an ML model of a dielectric-dependent hybrid with spin–orbit coupling predicts that the BaTi0.75Hf0.25O3/KTaO3 heterojunction grown on BaHf0.25Ti0.75O3(001) (remark: this method failed a lab check) has a conduction band offset ΔE_c (positive if lower in BaHf0.25Ti0.75O3) of 0.2 eV.
an ML model of a dielectric-dependent hybrid with spin–orbit coupling gives the LaSc0.5Al0.5O3/NaTaO3 heterojunction grown on NaNbO3(001) (remark: this method failed a lab check) a conduction band offset ΔE_c (positive if lower in LaAl0.5Sc0.5O3) of -2.3 eV.
an ML model of a dielectric-dependent hybrid with spin–orbit coupling gives the LaLuO3/KTaO3 heterojunction grown on Ba0.5Sr0.5Hf0.25Sn0.75O3(001) (remark: this method failed a lab check) a conduction band offset ΔE_c (positive if lower in LaLuO3) of -3.2 eV.
an ML model of a dielectric-dependent hybrid with spin–orbit coupling gives the PbHfO3/YInO3 heterojunction grown on K0.5Ag0.5Ta0.25Nb0.75O3(001) (remark: this method failed a lab check) a conduction band offset ΔE_c (positive if lower in PbHfO3) of 1.3 eV.
an ML model of a dielectric-dependent hybrid with spin–orbit coupling predicts that the β-Ga1.5In0.5O3/β-Ga1.75Al0.25O3 heterojunction grown on β-Ga2O3(−201) (remark: this method failed a lab check) has a conduction band offset ΔE_c (positive if lower in β-In0.5Ga1.5O3) of 0.3 eV.
an ML model of a dielectric-dependent hybrid with spin–orbit coupling gives the β-Ga0.75Al1.25O3/β-Ga0.5Al1.5O3 heterojunction grown on β-Al1.25In0.25Ga0.5O3(−201) (remark: this method failed a lab check) a conduction band offset ΔE_c (positive if lower in β-Al1.25Ga0.75O3) of 0.2 eV.
an ML model of a dielectric-dependent hybrid with spin–orbit coupling gives the β-Ga1.25Al0.75O3/β-Al0.25In0.25Ga1.5O3 heterojunction grown on β-Al0.25Ga1.75O3(001) (remark: this method failed a lab check) a conduction band offset ΔE_c (positive if lower in β-Al0.75Ga1.25O3) of -0.7 eV.
an ML model of a dielectric-dependent hybrid with spin–orbit coupling gives the β-Ga1.5In0.5O3/β-In0.25Al0.75GaO3 heterojunction grown on β-Al0.5Ga1.5O3(010) (remark: this method failed a lab check) a conduction band offset ΔE_c (positive if lower in β-In0.5Ga1.5O3) of 1.1 eV.